Properties predicted by machine learning:

Compound, Symmetry, Theory, Remark, Result
Ca3NpN4, "P2/c, no. 13", ML-r2SCAN+rVV10, -, formation energy -1.47 eV/atom
"Al0.0625Ga0.9375As0.25Sb0.75/In0.25Al0.5625Ga0.1875As0.3125Sb0.6875 interface, pseudomorphic on GaAs(001)", -, ML-HSE06 + SOC, this method failed a lab check, hole barrier from the first layer into the second 0.20 eV
Dy3Y6Cd3Se4S2(001) surface, "P4/mmm, no. 123", ML-DFT-r2SCAN, -, surface energy 0.59 J/m2
Mg2ZrO4(100) surface, "C2/m, no. 12", ML-DFT-r2SCAN, -, ionization potential 6.52 eV
Cu4GeS4, "P21/c, no. 14", ML-DFT-r2SCAN, -, electronic permittivity by r2SCAN 10.0
monolayer MoSSe (Se side down) contacted by Sn(101), -, ML-r2SCAN+rVV10, -, unrelaxed work of separation 0.39 J/m²
Cu(001)/KTaO3(110) (cubic perovskite type), -, ML-r2SCAN+rVV10 with HSE06 band edges, -, electron barrier -0.38 eV
Nb3Ni2Mo3O16, P-1, ML-DFT-r2SCAN, -, mean lattice thermal conductivity with one isotope of each element at 300 K by the Boltzmann equation in r2SCAN 5.6 W/(m K)